Estimated by a model fitted to DFT

The complex formed by O replacing As and Hf replacing B (OAs–HfB) in cubic BAs (F4̄3m) was studied in ML-estimated HSE06, where its binding energy of the complex for Hf_B¹⁺ + O_As¹⁻ + e⁻ -> (Hf_B-O_As)¹⁻ (> 0 is attractive) equals 2.28 eV.
The complex formed by Mn at an interstitial site and Ti replacing Zr (Mnᵢ–Ti_Zr) in monoclinic ZrO₂ (P2₁/c) was studied in ML-HSE06 (remark: shallow levels aren't counted), where its (5+/4+) CTL above the VBM equals 0.13 eV.
Within estimated HSE06, the complex formed by Li at an interstitial site and F replacing P (Liᵢ–F_P) in cubic InP (F4̄3m) is found to have a binding energy of the complex for F_P⁰ + Liᵢ¹⁺ -> (F_P-Liᵢ)¹⁺ (> 0 is attractive) of 0.5 eV.
The complex formed by N replacing O and Mg replacing Sn (NO–MgSn) in rutile SnO₂ (P4₂/mnm) was studied in surrogate HSE06, where its binding energy of the complex for Mg_Sn⁰ + N_O⁰ -> (Mg_Sn-N_O)⁰ (> 0 is attractive) equals 1.71 eV.
The complex formed by Ta replacing Ga and Fe replacing Ga (TaGa–FeGa) in Ga1 In1 O4 Zn1 (P2/m) (atomically ordered alloy) was studied in surrogate HSE06, where its binding energy of the complex for neutral defects (> 0 is attractive) equals 1.22 eV.
The complex formed by Cr at an interstitial site and a Si vacancy (Crᵢ–Vac_Si) in Si-I was studied in ML-estimated HSE06, where its binding energy of the complex for Vac_Si⁰ + Crᵢ¹⁺ -> (Vac_Si-Crᵢ)¹⁺ (> 0 is attractive) equals 2 eV.
Within ML-predicted HSE06, Si on Zr's site next to interstitial H in HfZrO4 (Pc) (an ordered alloy) is found to have a binding energy of the complex for Si_Zr⁰ + Hᵢ¹⁺ -> (Si_Zr-Hᵢ)¹⁺ (> 0 is attractive) of 0.76 eV.
The complex formed by Hf replacing C and B replacing Si (HfC–BSi) in 3C-SiC (F4̄3m) was studied in ML-estimated HSE06 (remark: shallow levels aren't counted), where its (1+/0) CTL above the VBM equals 1.27 eV.
W on Ga's site next to interstitial Ni in wurtzite GaN (P63mc) was studied in ML-HSE06, where its binding energy of the complex for W_Ga²⁺ + Niᵢ⁰ -> (W_Ga-Niᵢ)²⁺ (> 0 is attractive) equals 0.33 eV.
Within ML-HSE06, Sn on Hf's site next to W on Hf's site in HfO2 (Pca21) (remark: shallow levels aren't counted) is found to have a (0/2-) CTL above the VBM of 4.64 eV.
Within ML-estimated HSE06, the complex formed by Te replacing O and F replacing O (TeO–FO) in Hf1 O4 Si1 (I4₁/amd) is found to have a binding energy of the complex for E_F at the VBM (> 0 is attractive) of -0.97 eV.
Fe on B's site next to Mo on B's site in h-BN (P63/mmc) was studied in surrogate HSE06 (remark: shallow levels aren't counted), where its (1+/0) CTL above the VBM equals 2.4 eV.